Estimates for ideal, clean interfaces

crystal	method	remark	result
PdCoO2 (0001) on top of Cr2AlC (0001)	ML-r2SCAN+rVV10	-	work of separation per unit area 6.7 J m⁻²
Ti4O5 (100) on top of Mo (110)	ML-r2SCAN+rVV10	-	work of separation per unit area 3.46 J m⁻²
YF3 (101) on top of Cs2S3 (110)	ML-r2SCAN+rVV10	-	work of separation per unit area 0.48 J m⁻²
ZnSe (110) on top of LiAlSi (100)	ML-r2SCAN+rVV10	-	work of separation per unit area 1.07 J m⁻²
Pnma LaCrO3(100) on Fm-3m Xe(110)	ML-r2SCAN+rVV10	-	work of separation per unit area 0.27 J m⁻²
TaTe2 (20-1) on top of TaC (100)	ML-r2SCAN+rVV10	-	work of separation per unit area 0.98 J m⁻²
Cu (111) deposited on LiYF4 (101) (scheelite type)	ML-r2SCAN+rVV10	this method failed a lab check: a work of adhesion's change between two substrates	interface separation energy 0.43 J m⁻²
PrHg (110) on top of Nb3Au (100)	ML-r2SCAN+rVV10	-	work of separation per unit area 2.65 J m⁻²
RbI (110) on top of Sr2GeSe4 (010)	ML-r2SCAN+rVV10	-	work of separation per unit area 0.38 J m⁻²
Pm-3m TiTc(111) on P-3m1 ZrS2(0001)	ML-r2SCAN+rVV10	this method failed a lab check: work of separation	work of separation per unit area 2.08 J m⁻²
R-3m LiCoO2(10-14) on Fd-3m MgAl2O4(110)	ML-r2SCAN+rVV10	-	work of separation per unit area 1.28 J m⁻²
Fe3Al2Si4 (001) on top of Ni5Ge3 (110)	ML-r2SCAN+rVV10	-	work of separation per unit area 3.65 J m⁻²
DyH2 (110) on top of Ti (10-11)	ML-r2SCAN+rVV10	-	work of separation per unit area 2.36 J m⁻²
CuAu (101) deposited on YF3 (001) (β-YF3 type)	ML-r2SCAN+rVV10	this method failed a lab check: a work of adhesion's change between two substrates	interface separation energy 0.57 J m⁻²
LiTa3O8 (110) on top of InF3 (10-14)	ML-r2SCAN+rVV10	-	work of separation per unit area 1.07 J m⁻²
MgGeN2 (100) on top of TlErS2 (0001)	ML-r2SCAN+rVV10	-	work of separation per unit area 0.32 J m⁻²
Fd-3m LaRh2(111) on R-3m Ca2Pt3O8(0001)	ML-r2SCAN+rVV10	this method failed a lab check: work of separation	work of separation per unit area 2.32 J m⁻²
HfSiS (001) on top of GaF3 (0001)	ML-r2SCAN+rVV10	this method failed a lab check: work of separation	work of separation per unit area 0.58 J m⁻²
ScRh3 (100) on top of PtF4 (010)	ML-r2SCAN+rVV10	this method failed a lab check: work of separation	work of separation per unit area 4.97 J m⁻²
Ti3AlN (110) on top of Pb2ZrTiO6 (100) [perovskite (110)]	ML-r2SCAN+rVV10	this method failed a lab check: work of separation	work of separation per unit area 3.26 J m⁻²
Ca (100) on top of SrP (10-10)	ML-r2SCAN+rVV10	this method failed a lab check: work of separation	work of separation per unit area 1.15 J m⁻²
Zr (0001) deposited on TiSi (001) (FeB type)	ML-r2SCAN+rVV10	this method has passed no lab check, and failed one on pairs that react	interface separation energy 3.38 J m⁻²
Pb (100) on top of MgTe2 (100)	ML-r2SCAN+rVV10	this method failed a lab check: work of separation	work of separation per unit area 0.44 J m⁻²
P4/nmm PbClF(001) on Fm-3m Li3Sb(100)	ML-r2SCAN+rVV10	-	work of separation per unit area 0.48 J m⁻²